Neural-network predictions:

formula & space group & theory & elastic constant (C66) [GPa] \\
\hline
Sr$_4$Y$_2$Zn$_5$FeO$_{14}$ & Cmmm, orthorhombic & ML-r2SCAN+U & 57.8 \\